Wherever a method is named below, the value is a machine-learned estimate of what it would give, not a calculation or measurement. Some random noise has been added.

If you need the segregation energy (negative when the best interface site is more stable than a site inside the semiconductor) for one nickel atom in an interstitial position at the buried interface of TaYO<sub>4</sub>-covered Si (001) (remark: an idealized interface; a learned potential made the glass), ML-predicted r2SCAN gives about 0.2 eV.
The ML-predicted HSE06 functional places the binding energy of the added interstitial for a complex of one vacancy and four As on adjoining lattice sites in α-germanium with an interstitial carbon atom attached (remark: all defects neutral) at 0.16 eV.
The ML-predicted HSE06 data give the pairing energy (neutral pair from neutral constituents, positive means attraction) for a defect pair of substitutional O on the Si site and interstitial Sc in zinc-blende Si0.5Ge0.5 (ordered alloy) as 2.82 eV.
With ML-predicted HSE06, the complex binding energy (neutral defects, > 0 is attractive) for Cr on Ge's site next to Se on Ge's site in diamond-cubic Ge (Fd-3m) is about 1.7 eV.
